lanthanum gold germanide (La$_{6}$AuGe$_{2}$) (Immm) was studied in ML-DFT-r2SCAN, where its Q$_{LSP}$ (−ε′/ε″) at 633 nm equals 0.20. Within ML-DFT-r2SCAN, yttrium tin silicide (Y$_{5}$Sn$_{2}$Si) (I4/mcm) is found to have a reflection dip wavelength λ$_{dip}$ of 451 nm. Within ML-r²SCAN+U, rubidium strontium neptunium oxide (Rb$_{3}$SrNp$_{2}$O$_{9}$) (P3m1) is found to have a cell volume per atom of 17.1 Å³/atom. Within ML-DFT-r2SCAN, TbNb3O9 (C2) is found to have a frequency of the highest polar LO mode of 913 cm⁻¹.